Output of a DFT surrogate for possibly hypothetical materials:

[ML-r2SCAN+U+rVV10] monoclinic CoBrCl5 in C2/c, #15: formation energy with spin-orbit coupling = -0.40 eV/atom
[ML-DFT (r2SCAN)] LaIrCuGa5 in Imm2: formation energy with spin-orbit coupling = -0.52 eV/atom
[ML-DFT (r2SCAN)] IrVZr4 in Pmmm: formation energy with spin-orbit coupling = -0.33 eV/atom
[ML-DFT (r2SCAN)] orthorhombic LaY4ScRh2 intermetallic in Imm2, #44: formation energy with spin-orbit coupling = -0.47 eV/atom
[ML-DFT (r2SCAN)] tetragonal Hf3Os4Ga2 intermetallic in I4/mmm, #139: formation energy with spin-orbit coupling = -0.59 eV/atom
[ML-DFT (r2SCAN)] orthorhombic Sr9La3Y2HfFe3 in Cmmm, #65: formation energy with spin-orbit coupling = 0.10 eV/atom
[ML-r2SCAN+rVV10] orthorhombic CsMgScTe2Se in Cmcm, #63: formation energy with spin-orbit coupling = -1.45 eV/atom
[ML-DFT (r2SCAN)] orthorhombic Ti2BiSn intermetallic in Pbcm, #57: formation energy with spin-orbit coupling = -0.29 eV/atom
[ML-DFT (r2SCAN)] tetragonal Ir2Pt9Zn intermetallic in P4/mmm, #123: formation energy with spin-orbit coupling = -0.07 eV/atom
[ML-r2SCAN+rVV10] orthorhombic cesium silver tin sulfide Cs2Ag2SnS4 in C222, #21: formation energy with spin-orbit coupling = -0.82 eV/atom
[ML-r2SCAN+rVV10] rhombohedral P4Se3 in R-3m, #166: formation energy with spin-orbit coupling = 0.01 eV/atom
[ML-DFT (r2SCAN)] triclinic MgSO4·4H2O in P1, #1: formation energy with spin-orbit coupling = -1.41 eV/atom